Estimates for ideal, clean interfaces

Q: What does ML-estimated r2SCAN+rVV10 give for the BaNb$_7$O$_9$(001) (P4/mmm)/MgCu$_2$(110) (Fd$\bar{3}$m) interface?
A: The work of separation is 1.49 J/m².

Task: estimate the ML-estimated r2SCAN+rVV10 result for Pnnm NiSb2(010) on F-43m ZnS(100) (remark: this method failed a lab check: work of separation).
Answer: work of separation 0.49 J/m²

Q: What does ML-estimated r2SCAN+rVV10 give for P4/mmm NbIr(110) on P63/mmc Tl(10-10)?
A: The work of separation is 2.27 J/m².

Task: estimate the ML-estimated r2SCAN+rVV10 result for the HoRh(100) (Pm$\bar{3}$m)/Zr(0001) (P6$_3$/mmc) interface.
Answer: work of separation 4.49 J/m²